Machine-learning estimates for materials that may not exist (not calculations).

Zn6RhSr in #123 by ML-DFT-r2SCAN => interband ε_2 averaged over 800–2500 nm 48
GaAlPO6 in #163 by ML-DFT-r2SCAN => interband ε_2 averaged over 800–2500 nm 4
RhPd2In3Sr3 in #189 by ML-DFT-r2SCAN => interband ε_2 averaged over 800–2500 nm 35
Cu6Si5W5Au4 in P4/mmm by ML-DFT-r2SCAN => interband ε_2 averaged over 800–2500 nm 39
PaNi2Ge2 in P4/nmm by ML-DFT-r2SCAN => interband ε_2 averaged over 800–2500 nm 33
Ru3V2Si2 in #160 by ML-DFT-r2SCAN => interband ε_2 averaged over 800–2500 nm 14
AgCuSrAs2 in #129 by ML-DFT-r2SCAN => interband ε_2 averaged over 800–2500 nm 15
Ir4Hf4Y5 in #87 by ML-DFT-r2SCAN => interband ε_2 averaged over 800–2500 nm 35
La6B2CO in #225 by ML-DFT-r2SCAN => interband ε_2 averaged over 800–2500 nm 26
Y3HfRh4 in P4/mmm by ML-DFT-r2SCAN => interband ε_2 averaged over 800–2500 nm 33
V18LaBa2 in #123 by ML-DFT-r2SCAN => interband ε_2 averaged over 800–2500 nm 45
Cu2PtBi8 in #12 by ML-DFT-r2SCAN => interband ε_2 averaged over 800–2500 nm 62